LiCu2TaAs4 (P-42m) by ML-DFT-HSE06 => formation enthalpy -0.3 eV/atom
Ag (111)/Ag2MoO4 (111) stack by ML-r²SCAN+rVV10 with HSE06 band edges (remark: this method failed a lab check) => n-SBH 1.8 eV
CsSnSe3 (P-1), B on Se's site, in the growth that favours it most by ML-r²SCAN+rVV10 with HSE06 band edges (remark: further charges may be stable) => formation energy for EF in the middle of the band gap 3.0 eV
CaS (100) surface (Pnma) by an ML model of the study of adsorption in HSE06 (starting from r²SCAN+rVV10's structures) => hydrogen adsorption energy calculated with the HSE06 hybrid functional 1.7 eV